Values estimated by a neural network for real and hypothetical materials (not simulated directly).

With ML-r²SCANh, we obtain for CoAgO2 (R-3m) (remark: without LO-TO splitting) a highest-frequency Γ mode without LO–TO splitting of 689 cm^-1.

Calculations on C7H8IN (P212121) with ML-r2SCAN (remark: without LO-TO splitting) yield a highest-frequency Γ mode without LO–TO splitting of 3215 cm^-1.

Calculations on BaBO4 (P-1) with ML-r2SCAN (remark: without LO-TO splitting) yield a highest-frequency Γ mode without LO–TO splitting of 1443 cm^-1.

With ML-r²SCANh, we obtain for CsEuGeCO6 (C2/c) (remark: without LO-TO splitting) a highest-frequency Γ mode without LO–TO splitting of 1386 cm^-1.

Calculations on Li3MgNiO2F3 (I4mm) with ML-r2SCAN (remark: without LO-TO splitting) yield a highest-frequency Γ mode without LO–TO splitting of 603 cm^-1.

With ML-r2SCAN, we obtain for Y2NF3 (Pbcn) (remark: without LO-TO splitting) a highest-frequency Γ mode without LO–TO splitting of 647 cm^-1.

Calculations on Li2HgSiTe2Se2 (C2) with ML-r²SCANh (remark: without LO-TO splitting) yield a highest-frequency Γ mode without LO–TO splitting of 446 cm^-1.

Calculations on In2AlAs3 (I-4m2) with ML-r²SCAN+rVV10 (remark: without LO-TO splitting) yield a highest-frequency Γ mode without LO–TO splitting of 355 cm^-1.

Calculations on Ru2IrGe (Fm-3m) with ML-r2SCAN (remark: without LO-TO splitting) yield a highest-frequency Γ mode without LO–TO splitting of 206 cm^-1.

With ML-r2SCAN, we obtain for Na2MgSc2Zn2F14 (C2) (remark: without LO-TO splitting) a highest-frequency Γ mode without LO–TO splitting of 570 cm^-1.

With ML-r²SCAN+rVV10, we obtain for C12H14CuB4S5 (C2) (remark: without LO-TO splitting) a highest-frequency Γ mode without LO–TO splitting of 3253 cm^-1.

With ML-r2SCAN, we obtain for Ca11Zr3Ge10Te3O46 (P1) (remark: without LO-TO splitting) a highest-frequency Γ mode without LO–TO splitting of 842 cm^-1.

Calculations on CsScS2 (P4/mmm) with ML-r²SCAN+rVV10 (remark: without LO-TO splitting) yield a highest-frequency Γ mode without LO–TO splitting of 317 cm^-1.

Calculations on ZnInAsSe (R3m) with ML-HSEsol (remark: without LO-TO splitting) yield a highest-frequency Γ mode without LO–TO splitting of 236 cm^-1.

Calculations on CaLaBiZrO6 (Pc) with ML-r²SCAN+U (remark: without LO-TO splitting) yield a highest-frequency Γ mode without LO–TO splitting of 662 cm^-1.

Calculations on MgPt(PO4)2 (C2/m) with ML-r2SCAN (remark: without LO-TO splitting) yield a highest-frequency Γ mode without LO–TO splitting of 1204 cm^-1.

Calculations on Ti2Al5Ga5O8 (P-3m1) with ML-r2SCAN (remark: without LO-TO splitting) yield a highest-frequency Γ mode without LO–TO splitting of 735 cm^-1.

With ML-r2SCAN, we obtain for AcAu(CO3)2 (C2/c) (remark: without LO-TO splitting) a highest-frequency Γ mode without LO–TO splitting of 1548 cm^-1.

With ML-r²SCAN+U, we obtain for GaCrFe2O6 (R3) (remark: without LO-TO splitting) a highest-frequency Γ mode without LO–TO splitting of 672 cm^-1.

With ML-r2SCAN, we obtain for Rb9BaCaCuAs3F24 (P-1) (remark: without LO-TO splitting) a highest-frequency Γ mode without LO–TO splitting of 581 cm^-1.

With ML-r²SCAN+rVV10, we obtain for KAgH2 (P21/m) (remark: without LO-TO splitting) a highest-frequency Γ mode without LO–TO splitting of 1645 cm^-1.

With ML-r2SCAN, we obtain for Y6CrSiBS14 (P1) (remark: without LO-TO splitting) a highest-frequency Γ mode without LO–TO splitting of 680 cm^-1.

Calculations on Ti2Ir6B (Fm-3m) with ML-r2SCAN (remark: without LO-TO splitting) yield a highest-frequency Γ mode without LO–TO splitting of 577 cm^-1.

With ML-r²SCAN+rVV10, we obtain for Zr2TaBi6 (R-3m) (remark: without LO-TO splitting) a highest-frequency Γ mode without LO–TO splitting of 195 cm^-1.